Rough figures, taken from calculations and perturbed at random

{"compound": "tin monoxide", "space_group": "P4/nmm", "system": "diffusion of interstitial zinc, tetragonal, q=+2", "method": "approximate r²SCAN", "migration energy in the (0 0 1) plane [eV]": 0.02}
{"compound": "InGaZnO4", "space_group": "P2/m", "system": "Sn migration by the interstitial mechanism, ordered crystalline, charge +4", "method": "approximate HSE06", "remark": "In r2SCAN a form with the displaced host atom further from the guest, or the host further rearranged, lies up to 0.9 eV below the lowest compact form", "migration energy along [0 1 0] [eV]": 1.42}
{"compound": "Ga2O3", "space_group": "C2/m", "system": "F migration by the interstitial mechanism, β-phase, charge +1", "method": "approximate HSE06", "remark": "The lowest form's or the saddle's largest moves, in the smaller cell and then in HSE06, add up to over 0.8 Å, so HSE06's value is less sure; At the highest saddle the closed shell isn't the lowest electronic state", "migration energy along [0 1 0] [eV]": 1.92}
{"compound": "zinc telluride", "space_group": "F4̄3m", "system": "diffusion of interstitial gold, zinc-blende, q=-1", "method": "approximate r²SCAN", "energy barrier for three-dimensional migration [eV]": 0.64}